Task: estimate the ML-r²SCAN+rVV10 result for ordered Rb₂Se₀.₅S₀.₅ (P4/mmm, No. 123).
Answer: n-type DOS effective mass 0.4 m_0

Q: What does ML-r2SCAN meta-GGA give for KTlGeF₆ (P312, No. 149)?
A: The n-type DOS effective mass is 1.1 m_0.

Q: What does ML-r²SCAN+rVV10 give for Rb₃CeTi₂Se₆ (C2/m, No. 12)?
A: The n-type DOS effective mass is 3 m_0.

Q: What does ML-r²SCAN+rVV10 give for C₁₅H₁₈F₂O₄ (P2₁, No. 4)?
A: The n-type DOS effective mass is 9 m_0.

Q: What does ML-r2SCAN meta-GGA give for CaSrY₄Cu₂O₁₀ (Pmc2₁, No. 26)?
A: The n-type DOS effective mass is 13 m_0.

Task: estimate the ML-r2SCAN meta-GGA result for Ca2B2O5 (P-1).
Answer: n-type DOS effective mass 0.6 m_0

Task: estimate the ML-r2SCAN meta-GGA result for Ba₃ZnO₄ (Cmmm, No. 65).
Answer: n-type DOS effective mass 0.8 m_0

Q: What does ML-r²SCAN+rVV10 give for Rb₂Li₂GeSe₄ (P4₂/mcm, No. 132)?
A: The n-type DOS effective mass is 0.6 m_0.

Q: What does ML-r²SCAN+rVV10 give for CsLiB₂Cl₈ (P3̄, No. 147)?
A: The n-type DOS effective mass is 2.5 m_0.

Task: estimate the ML-r2SCAN meta-GGA result for ordered GeTe₀.₅S₀.₅ (Pmc2₁, No. 26).
Answer: n-type DOS effective mass 0.6 m_0

Task: estimate the ML-r²SCAN+rVV10 result for Ce(IO₃)₄ (P4₂/n, No. 86).
Answer: n-type DOS effective mass 31 m_0

Task: estimate the ML-r²SCAN+rVV10 result for BaTa2S6 (C2/m).
Answer: n-type DOS effective mass 2.0 m_0

Q: What does ML-r2SCAN meta-GGA give for Sr₂EuCu₂VO₈ (I4/mcm, No. 140)?
A: The n-type DOS effective mass is 7 m_0.

Q: What does ML-r2SCAN meta-GGA give for KTlCaF6 (P21/m)?
A: The n-type DOS effective mass is 0.9 m_0.

Q: What does ML-r²SCAN+rVV10 give for CsPtBrF₂ (Cm, No. 8)?
A: The n-type DOS effective mass is 4 m_0.

Q: What does ML-r²SCAN+rVV10 give for KTlGa₂Br₈ (R3̄, No. 148)?
A: The n-type DOS effective mass is 0.6 m_0.